Output of a DFT surrogate for real and hypothetical materials (not first-principles results):

We ran ML-r2SCAN and HSE06 on Bi2W4O15 (P21/c) and found that its electronic permittivity is 4.83. When BiP2F5 (No. 71) is calculated with ML-HSE06, the electronic permittivity is 3.11. We ran ML-HSE06 on PbAg2F8 (No. 97) and found that its electronic permittivity is 3.01. When Ca3PBr3 (No. 6) is calculated with ML-HSEsol, the electronic permittivity is 4.07. We ran ML-r2SCAN on Al2BP (P3121) and found that its electronic permittivity by r2SCAN is 15.1. We ran ML-HSE06 on Ni(SO3)2·2H2O (No. 14) and found that its electronic permittivity is 2.53. We ran ML-HSE06 on Cs3Mn(CO3)(PO4) (No. 11) and found that its electronic permittivity is 2.52. We ran ML-HSE06 on Ba2Ca(BO3)2 (C2/m) and found that its electronic permittivity is 3.06. We ran ML-r2SCANh on Na3Li2Cu3V4O12 (No. 12) and found that its electronic permittivity is 5.25. When MgMn2O4 (magnesium manganite) (No. 88) is calculated with ML-HSE06, the electronic permittivity is 4.36. When P4V2O11 (No. 2) is calculated with ML-HSE06, the electronic permittivity is 2.93. When FeTe (iron telluride) (No. 67) is calculated with ML-r2SCAN and r2SCAN+rVV10, the electronic permittivity is 12.3. When Mg2ZrO4 (No. 13) is calculated with ML-r2SCAN, the electronic permittivity is 3.50. We ran ML-HSE06, on the structure from r2SCAN on La2W3O12 (lanthanum(III) tungstate) (No. 113) and found that its electronic permittivity in HSE06 is 2.87. We ran ML-HSE06 on Rb2SnO3 (rubidium stannate) (No. 193) and found that its electronic permittivity is 3.27. We ran ML-r2SCAN on CaMg3O12 (I41/amd) and found that its electronic permittivity by r2SCAN is 2.84. When Na3SI (Pnma) is calculated with ML-r2SCAN and r2SCAN+rVV10, the electronic permittivity is 3.22. We ran ML-HSE06, on the structure from r2SCAN+U+rVV10 on Y2SbO5 (No. 1) and found that its electronic permittivity is 4.03. When CuGeNpO6 (No. 15) is calculated with ML-HSE06, the electronic permittivity is 4.78. When Au4TiO4 (No. 121) is calculated with ML-r2SCAN, the electronic permittivity is 7.59. When Hf2Zr3Si10N20 (No. 5) is calculated with ML-HSE06, the electronic permittivity is 5.28. We ran ML-r2SCAN on Te3P14 (P21/c) and found that its electronic permittivity by r2SCAN is 8.9. We ran ML-r2SCAN on Mg2HgCdSe4 (I-42m) and found that its electronic permittivity by r2SCAN is 5.86. When Mg2AlB3C5 (P21/c) is calculated with ML-r2SCAN, the electronic permittivity is 8.0. We ran ML-r2SCAN on Mg2TiSiN4 (No. 4) and found that its electronic permittivity is 5.05. We ran ML-r2SCAN+rVV10 and HSE06 on BaC2S2O6F6 (barium triflate) (No. 1) and found that its electronic permittivity is 2.14. When SrZnO2 (strontium zinc oxide) (No. 33) is calculated with ML-r2SCAN, the electronic permittivity is 3.57. We ran ML-r2SCAN and r2SCAN+rVV10 on Cs2UO2Cl4 (cesium uranyl chloride) (No. 42) and found that its electronic permittivity is 2.79. When Cs2PdTe2 (No. 12) is calculated with ML-HSE06, the electronic permittivity is 6.27. When KBTe4 (No. 166) is calculated with ML-r2SCAN and r2SCAN+rVV10, the electronic permittivity is 9.3. When CaMg2F6 (No. 12) is calculated with ML-r2SCAN and HSE06, the electronic permittivity is 1.88. When YK(CO3)2 (No. 15) is calculated with ML-HSE06, the electronic permittivity is 2.53.